Within ML-r2SCAN, the Mg (100) surface [Fm-3m, No. 225] is found to have a CO adsorption energy (r2SCAN) of -0.8 eV.
PdSiS4 [R-3m] (temperature: 300) was studied in ML-r²SCAN+rVV10, where its isotopically pure average lattice thermal conductivity at 300 K (r2SCAN, BTE) equals 43 W/(m K).
monolayer GeSe on Bi(0001) was studied in ML-r²SCAN+rVV10, where its W_ad (unrelaxed) equals 0.4 J/m².
A dilute solid solution of zirconium in Ir [Fm-3m, No. 225] was studied in ML-r2SCAN, where its dissolution energy from the elemental solute equals -2.3 eV.